ML-r2SCAN with HSE06 band edges predicts that the Sm_O defect in perovskite SmInO3 (remark: further charges may be stable; 4f levels left out) has an ε(+1/0) − Ev of 3.65 eV.

ML-hybrid DFT (HSE06) gives the v_N defect in chalcopyrite CaGeN2 (remark: further charges may be stable) an ε(+1/0) − Ev of 2.46 eV.

ML-r2SCAN+rVV10 with HSE06 band edges predicts that a vanadium atom occupying an indium lattice site in InSbS3 in Pnma (remark: further charges may be stable) has an ε(+1/0) − Ev of 0.67 eV.

ML-hybrid DFT (HSE06) predicts that the S_Os defect in Os5As4S6 in P21/c (remark: further charges may be stable) has an ε(+1/0) − Ev of 0.59 eV.

ML-r2SCAN+rVV10 with HSE06 band edges predicts that the S_i defect in NaY3SiS7 in P63 (remark: further charges may be stable) has an ε(+1/0) − Ev of 0.77 eV.

ML-DD-RSH-CAM gives the v_Br defect in HfNBr in R-3m (remark: further charges may be stable) an ε(+1/0) − Ev of 3.10 eV.

ML-DD-RSH-CAM gives the Te_P defect in AuIn3P2Te2 in P-4m2 (remark: further charges may be stable) an ε(+1/0) − Ev of 0.50 eV.

ML-hybrid DFT (HSE06) predicts that the N_F defect in TmSOF7 in P-1 (remark: further charges may be stable; 4f levels left out) has an ε(+1/0) − Ev of 2.19 eV.